Surrogate-model predictions

ML-predicted HSE06 run on monoclinic hafnia in P2₁/c, interstitial Li atom adjacent to B replacing Hf (remark: shallow levels aren't counted) finished: (-/2-) charge transition level above the VBM = 5.12 eV
ML-estimated HSE06 run on rutile GeO2 in P42/mnm, Hf on Ge's site next to Na on Ge's site (remark: shallow levels aren't counted) finished: (-/2-) charge transition level above the VBM = 1.5 eV
estimated HSE06 run on hexagonal boron nitride, interstitial C atom adjacent to Y replacing B (remark: shallow levels aren't counted) finished: (-/2-) charge transition level above the VBM = 4.25 eV
surrogate HSE06 run on zinc blende cadmium telluride, interstitial Na atom adjacent to F replacing Te (remark: shallow levels aren't counted) finished: (2+/0) charge transition level above the VBM = 1.06 eV
ML-predicted HSE06 run on 3C-SiC in F-43m, Ge on Si's site next to interstitial O (remark: shallow levels aren't counted) finished: (+/0) charge transition level above the VBM = 0.3 eV
ML-estimated HSE06 run on monoclinic zirconium dioxide in P2₁/c, Si replacing Zr adjacent to Fe replacing Zr (remark: shallow levels aren't counted) finished: (+/0) charge transition level above the VBM = 0.95 eV
estimated HSE06 run on bixbyite yttria, Sn replacing Y adjacent to Ni replacing Y (remark: shallow levels aren't counted) finished: (0/2-) charge transition level above the VBM = 4.1 eV
ML-estimated HSE06 run on InGaZnO4 in P2/m, Ag on In's site next to Si on Zn's site, an ordered alloy (remark: shallow levels aren't counted) finished: (2+/+) charge transition level above the VBM = 0.18 eV